Estimated by a model fitted to DFT

| Crystal | Method | Remark | W_sep [J m-2] |
|---|---|---|---|
| P-62m TaN(10-11) on Pnma YScO3(100) | estimated r2SCAN+rVV10 | this method failed a lab check: work of separation | 2.17 |
| cubic K(110)/tetragonal NbPd3(112) | estimated r2SCAN+rVV10 | - | 1.26 |
| trigonal Co2AlSi2(0001)/hexagonal YSi2(11-20) | estimated r2SCAN+rVV10 | - | 2.4 |
| Zn(0001) on AlN(11−20) | estimated r2SCAN+rVV10 | this method failed its lab check | 1.27 |
| Ca(111) on ZnWO4(010) | estimated r2SCAN+rVV10 | this method failed a lab check: a work of adhesion's change between two substrates | 1.88 |
| TiN(001) on Si-terminated Mo3Si(110) | estimated r2SCAN+rVV10 | this method has passed no lab check, and failed one on pairs that react | 1.75 |
| tetragonal Hf2Ge(112)/tetragonal MnGa(001) | estimated r2SCAN+rVV10 | - | 3.46 |
| hexagonal MgB2(10-10)/cubic SrTl(110) | estimated r2SCAN+rVV10 | - | 1.91 |
| I4mm Pb2ZrTiO6(100) [perovskite (110)] on Fm-3m CaS(100) | estimated r2SCAN+rVV10 | - | 1.01 |
| Pnma Co2Si(101) on I4/mcm TlInTe2(110) | estimated r2SCAN+rVV10 | this method failed a lab check: work of separation | 1.88 |
| P63/mmc K3P(10-10) on Fd-3m Mg2GeO4(111) | estimated r2SCAN+rVV10 | - | 1.59 |
| hexagonal SrPd5(10-10)/cubic LaNi2(111) | estimated r2SCAN+rVV10 | - | 4.01 |